Predictions of a model fitted to DFT (not first-principles results):

formula  symmetry  method  static dielectric constant
YBiCu2O2Se2  P4mm  ML-r2SCAN meta-GGA  43
ScYS3  P21/m  ML-r2SCAN meta-GGA  16
RaMnO2Se  Cmcm  ML-r2SCAN and HSE06  10
Sc6V6Fe4W2O33  P-1  ML-r2SCAN+U and HSE06  24
ZnInAsS  R3m  ML-r2SCAN meta-GGA  13
GaGeNbO6  I-4  ML-r2SCAN meta-GGA  24
KCuZrSe3  Fm-3m  ML-r2SCAN meta-GGA  64
Sr2Ti4SnO11  R3  ML-r2SCAN meta-GGA  54
Li2AgP  Cmcm  ML-r2SCAN and r2SCAN+rVV10  18
La3AsSe3  R3c  ML-r2SCAN meta-GGA  26
CeOAt  P4/nmm  ML-HSE06 hybrid DFT  16
lead tetragermanate  P321  ML-r2SCAN and PBEsol  19
Sr3Ge2Al6O16  P-1  ML-r2SCAN meta-GGA  9
ordered Rb0.5K0.5Er2TaMo2O12  P-1  ML-PBE0  10
Cd3CaS4  R3m  ML-r2SCAN meta-GGA  8
scandium oxybromide  P4/nmm  ML-r2SCAN and r2SCAN+rVV10  12